Values estimated by a neural network for real and hypothetical materials (not simulated directly).

With ML-r2SCAN meta-GGA, we obtain for ScIrPt₂ in P4/mmm a solar absorptance at zero transmittance of 39.0 %.

Calculations on Sc₂Mg₆Ti in P6/mmm with ML-r2SCAN meta-GGA yield a solar absorptance at zero transmittance of 33.8 %.

With ML-r2SCAN meta-GGA, we obtain for Ti2Zr3Rh in C2/m a solar absorptance at zero transmittance of 37.7 %.

With ML-r2SCAN meta-GGA, we obtain for SrPt4In6 in I-42m a solar absorptance at zero transmittance of 50.2 %.